Estimated by a model fitted to DFT

surrogate r²SCAN+rVV10 gives a film of Ti₃AlN (110) (Pm3̄m) on Nb₂Se (001) (C2/m) a work of separation W_sep of 2.67 J/m2.
surrogate r²SCAN+rVV10 gives a film of NbAs₂ (001) (C2/m) on Ti₃B₄ (001) (Immm) a work of separation W_sep of 3.22 J/m2.
surrogate r²SCAN+rVV10 gives a film of HfH₂ (112) (I4/mmm) on ScSb (100) (Fm3̄m) a work of separation W_sep of 1.74 J/m2.
surrogate r²SCAN+rVV10 predicts that a film of ScSb (100) (Fm3̄m) on TiSi₂ (001) (Fddd) has a work of separation W_sep of 1.72 J/m2.
surrogate r²SCAN+rVV10 predicts that a film of Nb₃B₄ (101) (Immm) on PtSe₂ (0001) (P3̄m1) has a work of separation W_sep of 1.78 J/m2.
surrogate r²SCAN+rVV10 gives a film of Cu₂ZnSiS₄ (010) (Pmn2₁) on RbSmO₂ (0001) (R3̄m) a work of separation W_sep of 0.25 J/m2.
surrogate r²SCAN+rVV10 gives F-43m CuBr(110) on I-42d AgInS2(110) a work of separation W_sep of 0.79 J/m2.
surrogate r²SCAN+rVV10 gives Fm-3m Co(111) on Cmcm ZrSi2(021) a work of separation W_sep of 3.5 J/m2.